| Formula | Space group | Case | Method | E$_{f}$ [eV] |
|---|---|---|---|---|
| AgSbO3 | R-3c | neutral Sb vacancy, Sb-rich | ML-r2SCAN+U | 9.13 |
| Ba$_{6}$In$_{2}$O$_{9}$ | I4/m | neutral V$_\text{Ba}$, Ba-rich | ML-r²SCAN | 7.25 |
| Cr$_{2}$V$_{4}$W$_{3}$ | C2/m | neutral v$_\text{Cr}$, Cr-rich | ML-r²SCAN | 2.91 |
| CdCl$_{2}$ (cadmium(II) chloride) | P4$_{2}$/mnm | neutral V$_\text{Cd}$, Cd-rich | ML-r²SCAN | 6.18 |
| CaMgPd$_{2}$Rh$_{6}$Ru$_{2}$ | P4/mmm | neutral V$_\text{Pd}$, Pd-rich | ML-r²SCAN | 1.43 |
| Ta3Fe2N | P4132 | neutral Ta vacancy, Ta-rich | ML-r²SCAN | 3.06 |
| Dy$_{3}$InMgMoO$_{9}$ | C222$_{1}$ | neutral V$_\text{O}$, O-rich | ML-r2SCAN+U | 4.78 |
| BiPO$_{4}$ (bismuth(III) phosphate) | Pnma | neutral V$_\text{O}$, O-rich | ML-r2SCAN+U | 4.34 |
| Th$_{3}$N$_{4}$ (thorium(IV) nitride) | C2/m | neutral V$_\text{N}$, N-rich | ML-r²SCAN | 3.39 |
| Al$_{8}$C$_{3}$Ni$_{4}$O$_{24}$Si | R3 | neutral V$_\text{O}$, O-rich | ML-r2SCAN+U | 4.92 |
| Ga$_{3}$Ir$_{7}$Sn$_{6}$TbY$_{3}$ | I4/mmm | neutral V$_\text{Sn}$, Sn-rich | ML-r²SCAN | 2.05 |
| AuGeIn | Pnma | neutral V$_\text{Au}$, Au-rich | ML-r²SCAN | 0.74 |
| CeCs$_{2}$S$_{3}$ | Cmcm | neutral V$_\text{Ce}$, Ce-rich | ML-r2SCAN+rVV10 | 8.61 |
| In$_{2}$O$_{7}$Ti$_{2}$ | C2/m | neutral V$_\text{O}$, O-rich | ML-r²SCAN | 4.74 |
| VTe$_{2}$ (vanadium ditelluride) | P$\bar{3}$m1 | neutral v$_\text{V}$, V-rich | ML-r2SCAN+rVV10 | 2.62 |
| InVO4 | Aea2 | neutral O vacancy, O-rich | ML-r2SCAN+U | 4.02 |
| Ag$_{3}$AsS$_{4}$ (silver thioarsenate) | Pmn2$_{1}$ | neutral V$_\text{Ag}$, Ag-rich | ML-r2SCAN+rVV10 | 0.76 |
| CePt$_{5}$Sb | R$\bar{3}$ | neutral V$_\text{Ce}$, Ce-rich | ML-r²SCAN | 4.78 |
| Bi$_{8}$La$_{4}$Pd$_{3}$ | P$\bar{4}$m2 | neutral V$_\text{Pd}$, Pd-rich | ML-r2SCAN+rVV10 | 0.84 |
| NaO$_{4}$PuRb$_{2}$ | P2/m | neutral V$_\text{Pu}$, Pu-rich | ML-r²SCAN | 12.66 |
| ZnAl2Se4 | I-4 | neutral Se vacancy, Se-rich | ML-HSE | 3.52 |
| Li$_{2}$NiO$_{4}$ | C2/c | neutral V$_\text{O}$, O-rich | ML-r²SCAN | 0.53 |
| C$_{5}$Ta$_{5}$Zr | C2/m | neutral V$_\text{C}$, C-rich | ML-r²SCAN | 1.27 |
| ordered BeSe$_{0.5}$S$_{0.5}$ | P3m1 | neutral V$_\text{Se}$, Se-rich | ML-r2SCAN+rVV10 | 4.99 |